Rough figures, taken from calculations and perturbed at random.

Approximate DFT-HSE06 segregation energy E$_{seg}$ from the GaN interior for the Mg-on-Al or Mg-on-Ga substitutional defect at the interface of AlN on (0001) GaN (2.85×10¹⁴ per cm²): -0.1 eV.
The E(d = 4.87 Å) − E(nearest pair) for q = 0 (lowest found) that approximate DFT-r2SCAN assigns to an In atom occupying a Hf lattice site adjacent to a F atom occupying an O lattice site in monoclinic hafnium dioxide is about 0.3 eV.
As for F on O's site next to a vacancy of Hf in HfSiO4 (I41/amd) (remark: the host may rearrange around F_O–v_Hf(+1)), the (-/+) CTL below the CBM with approximate DFT-HSE06 comes out at about 6.06 eV.
For Si in the Pd matrix (T = 400 K), approximate DFT-r2SCAN gives the strongest segregation energy as about -1.61 eV.
At the approximate r²SCAN+rVV10 with HSE06 band edges level, the n-type SBH for Y(0001) on BaF2(111) (fluorite structure) is about 1.6 eV.
The predicted interfacial work of separation for P4/mmm PdHg(101) on I4/mmm NbGa3(101), using approximate r²SCAN+rVV10, is about 2.81 J/m².
Based on approximate DFT-r2SCAN, the interfacial segregation energy (Ge bulk reference) for Be substituting for Ge at the interface between GaAs and the Ge(110) substrate (1.46×10¹⁴ per cm²) is estimated at about -0.1 eV.
The predicted valence band offset (HfS$_2$ relative to LaOI) for a LaOI/HfS$_2$ heterobilayer (remark: this method failed a lab check: barrier for holes), using approximate r²SCAN+rVV10 with HSE06 band edges, is about 0.26 eV.
Turning to the gallium dopant occupying germanium site 4 in atomic plane 1, surrounded by 3 Ti, 2 Ge and 1 Si atoms, in sample 9 of the interface between Si$_{0.5}$Ge$_{0.5}$ and amorphous Ti$_{0.50}$(Si,Ge)0.50, the approximate HSE06 (VASP, unrelaxed, k points: 2) change in electron Schottky barrier height amounts to 0.3 eV.
If you need the GB segregation free energy for Y in Pd at 750 K, approximate DFT-r2SCAN gives about -0.6 eV.
For Sn substituting for Si in atomic layer 1 of the interface between amorphous Ti$_{0.50}$Si$_{0.50}$ and Si (site 2, coordinated by 3 Ti and 3 Si, sample 23), the change in electron Schottky barrier height at the approximate HSE06 with spin–orbit coupling level of theory is -0.01 eV.
In approximate DFT-HSE06, the binding energy (B$_{C}$′ + P$_{C}^{•}$ ⇌ (B$_{C}$–P$_{C}$)$^{×}$, isolated defects minus complex) associated with a substitutional P impurity adjacent to a substitutional B impurity in C (carbon) (Fd$\bar{3}$m, no. 227) is about 0.89 eV.
We report the approximate DFT-HSE06 binding energy (neutral defects, isolated defects minus complex) for a F interstitial defect adjacent to a substitutional Bi impurity in alpha-germanium as about 1.75 eV.
Approximate HSE06 with spin–orbit coupling conduction band offset (In$_{0.875}$Ga$_{0.125}$P relative to In$_{0.625}$Al$_{0.375}$As$_{0.4375}$P$_{0.5625}$) for In0.625Al0.375As0.4375P0.5625/In0.875Ga0.125P on InP(001): about -0.27 eV.
Note on Ga in the Au matrix (T = 650 K): GB segregation free energy with approximate DFT-r2SCAN is about -0.43 eV.
